Source of all values: a machine-learned model estimating the named method's output, not calculations or measurements. Some random noise has been added.

Method: surrogate r2SCAN; property: best-site segregation energy (interface minus semiconductor interior); structure: the Co interstitial at the interface of SiGe(001) with an overlayer of amorphous Hf0.7Al0.3O1.59N0.18 (remark: an idealized interface; a learned potential made the glass); value: -0.3 eV.
Entry for substitutional Te on the Si site at the Si(001) face beneath a layer of Hf4CuSi4 (remark: an idealized interface): surrogate r2SCAN best-site segregation energy = about -1.61 eV.
In the case of a single Li interstitial directly beside a substitutional W atom in Ge (Fd-3m), the pair binding energy (neutral charge states, negative if unbound) from surrogate HSE06 is about 1.10 eV.
The surrogate HSE06 result for the total cluster binding energy of a vacancy whose nearest neighbours include two As in Si (remark: all defects neutral) is about 3.6 eV.
Next is the Ni_i defect placed at the Ti3Rh5-on-SiGe(110) interface (remark: an idealized interface), where surrogate r2SCAN puts the interface segregation energy (lowest-energy interface site minus semiconductor bulk site) at about -1.8 eV.
When In(101) on baddeleyite-type ZrO2(111) with F at 8.1 atoms per nm² where the two meet (remark: this method failed a lab check: a work of adhesion's change between two substrates) is treated with surrogate r2SCAN+rVV10, the work of separation is about 1.4 J/m2.
Going by surrogate r2SCAN, the bulk-to-interface segregation energy for a single Te atom replacing Si at the boundary between Si(111) and a film of Pb (remark: an idealized interface) should be about -2.1 eV.
Estimated segregation energy (minimum dopant energy over interface sites minus its energy within the semiconductor) for Al at a site normally held by Ge at the Zr3Si2 (U3Si2 type)/Ge(111) interface (remark: an idealized interface) (surrogate r2SCAN): -0.8 eV.
Surrogate HSE06 predicts the neutral-pair binding energy (positive when the pair is more stable than its separate neutral parts) for a single Li interstitial paired with La on the Si sublattice at nearest-neighbour distance in Si to be 1.84 eV.
Checked the surrogate r2SCAN segregation energy (negative when the best interface site is more stable than a site inside the semiconductor) for ScRh on Si(001) with an interstitial Au atom at the interface (remark: an idealized interface) and got -2.5 eV.
The relaxed work of adhesion obtained with surrogate r2SCAN+rVV10 for an overlayer of Ta(110) on rock salt-type MgO(001) with 9.9 atoms/nm² of O at the buried interface (remark: this method failed a lab check: a work of adhesion's change between two substrates) is about 0.31 J/m².
For Tl(0001) in contact with rock salt-type ZrC(001) across an interface containing an amount of Mn equivalent to 0.58 ML (remark: this method has passed no lab check, and failed one on pairs that react), the surrogate r2SCAN+rVV10 relaxed work of adhesion is 2.0 J/m2.
Turning to silicon containing the Cl_i defect attached to a dopant-vacancy complex of composition Sn4V, the surrogate HSE06 capture energy (drop in energy on adding one neutral interstitial to the neutral cluster) amounts to 2.0 eV.
Note on Zn on the Si sublattice at the junction of MoB and SiGe(001) (remark: an idealized interface): interface segregation energy with surrogate r2SCAN is -1.6 eV.
